Estimates for ideal, clean interfaces

## TiAl₃(001) deposited on AgGaTe₂(101)
estimated r²SCAN+rVV10 results
remark: this method failed a lab check: work of separation
work of separation W_sep: 1.8 J m⁻²

## V₃S(110) deposited on YPtSb(110)
estimated r²SCAN+rVV10 results
remark: this method failed a lab check: work of separation
work of separation W_sep: 2.1 J m⁻²

## TiNb₃O₆(10-11) deposited on ErAuSn(110)
estimated r²SCAN+rVV10 results
work of separation W_sep: 1.66 J m⁻²

## NiAl(110) deposited on Bi₂Al₄O₉(100)
estimated r²SCAN+rVV10 results
remark: this method failed a lab check: work of separation
work of separation W_sep: 0.34 J m⁻²